{"formula": "cubic Ba4Tl7Si5Hg2Pt2", "sg": "#221", "xc": "ML-r2SCAN+rVV10", "formation energy from the elements [eV/atom]": -0.40}
{"formula": "PdGe2", "sg": "P63mc", "xc": "ML-r2SCAN", "formation energy from the elements [eV/atom]": -0.10}
{"formula": "orthorhombic Mg2Au2Ga", "sg": "#71", "xc": "ML-r2SCAN", "formation energy from the elements [eV/atom]": -0.44}
{"formula": "tetragonal Cu2NiSi", "sg": "#119", "xc": "ML-r2SCAN", "formation energy from the elements [eV/atom]": -0.18}
{"formula": "tetragonal NbIr3In2", "sg": "#123", "xc": "ML-r2SCAN", "formation energy from the elements [eV/atom]": -0.34}
{"formula": "monoclinic VB2O4", "sg": "#15", "xc": "ML-r2SCAN+rVV10", "formation energy from the elements [eV/atom]": -2.51}
{"formula": "rhombohedral NaRuF6", "sg": "#148", "xc": "ML-r2SCAN", "formation energy from the elements [eV/atom]": -2.33}
{"formula": "tetragonal BaZrIn5", "sg": "#123", "xc": "ML-r2SCAN", "formation energy from the elements [eV/atom]": -0.37}